Surrogate-model predictions

ML-estimated r²SCAN+rVV10 run on R-3m KSmS2(0001) on I4/mmm Th2N2Te(101) finished: work of separation (WoS) = 0.97 J/m2
ML-estimated r²SCAN+rVV10 run on ruthenium diphosphide (010) on a magnesium orthogermanate (111) substrate finished: work of separation (WoS) = 2.13 J/m2
ML-estimated r²SCAN+rVV10 run on mercury polonide (110) on a pentatantalum trisilicide (110) substrate finished: work of separation (WoS) = 2.84 J/m2
ML-estimated r²SCAN+rVV10 run on lanthanum fluorosulfide (101) on an iridium triphosphide (100) substrate finished: work of separation (WoS) = 1.23 J/m2